Estimated by a model fitted to DFT

- hexagonal AuSn(0001)/rhombohedral Sb(0001) junction: ML-predicted r²SCAN+rVV10 interfacial work of separation 1.2 J/m2
- P6/mmm ThNi2(0001) on F-43m ZnSe(111)A: ML-predicted r²SCAN+rVV10 (remark: this method failed a lab check: work of separation) interfacial work of separation 1.7 J/m2